## AuCo4Al in F-43m
ML-r²SCAN results
E(lowest non-FM order) − E(FM): 69 meV per magnetic atom

## Ca2AuCu2As3 in P63/mmc, #194
ML-r²SCAN results
reflectivity at 650 nm: 41.8 %

## LaZnSbSe in C2/m
ML-HSE06 results
predicted minimum direct band gap with spin-orbit coupling: 0.44 eV

## ZnP4 in P41212
ML-r²SCAN results
predicted minimum direct band gap: 1.16 eV